Within ML-r2SCAN, LaLi6As3 (R3m) is found to have a hole effective mass m_h* of 0.55 m₀.

Within ML-r2SCAN, Ga13AlMg6Ca4O31 (P-1) is found to have a hole effective mass m_h* of 6.7 m₀.

H12S11BrN3O (Pbcm) was studied in ML-r2SCAN+rVV10, where its hole effective mass m_h* equals 6.4 m₀.

Ce2Rh2O7 (Fd-3m) was studied in ML-r2SCAN, where its hole effective mass m_h* equals 3.11 m₀.

CaMnAgO4 (Cmcm) was studied in ML-r2SCAN+U, where its hole effective mass m_h* equals 2.36 m₀.

InGeWO6 (P-31c) was studied in ML-r2SCAN, where its hole effective mass m_h* equals 5.3 m₀.

Within ML-r2SCAN, CsLi6NbO6 (R-3m) is found to have a hole effective mass m_h* of 1.99 m₀.

TaLaC3O10 (Cm) was studied in ML-r2SCAN, where its hole effective mass m_h* equals 4.6 m₀.